Estimated by a model fitted to DFT

| compound | theory | remark | W_sep [J/m²] |
|---|---|---|---|
| Nb₅Te₄(110)/CuFeO₂(011̄2) interface | surrogate r2SCAN+rVV10 | this method failed a lab check: work of separation | 0.8 |
| InTaO₄(110)/K₂Te(111) interface | surrogate r2SCAN+rVV10 | - | 0.7 |
| Co₂MnSi(110)/Ba₂MgWO₆(111) interface | surrogate r2SCAN+rVV10 | this method failed a lab check: work of separation | 0.9 |
| RbH(110)/cubic CdSe(110) interface | surrogate r2SCAN+rVV10 | - | 1.1 |
| Co₂MnGe(110)/MoP(101̄0) interface | surrogate r2SCAN+rVV10 | - | 3.4 |